the (0001) Sc7B10O2 surface (space group No. 162) was studied in ML-r2SCAN, where its surface energy γ equals 1.83 J m-2.